Estimates, from a fitted model

# ML-estimated energy gap [electron-volts]; ML-estimated highest Γ-point phonon frequency [cm-1]; ML-estimated volume per atom [Å³]
Pb0.3Sn0.7Se0.4Te0.6 = 0.12 71 30.4
GeTe0.95O0.05 = 0.64 200 26.9
silver gallium indium selenide Ag1.001Ga3.9474In0.4386Se8.613 = 1.88 280 25.0
La2In0.3Ga0.33Sb0.7S5 = 2.09 380 24.2
TlSeS3 = 1.97 430 26.0
As2K2O17Sc2Se4 = 4.88 910 15.31
zirconium zinc gallium oxide Zr1.4Zn4.6GaO8 = 3.66 700 11.97
Ca0.95Mg0.05GeN2 = 3.70 820 13.24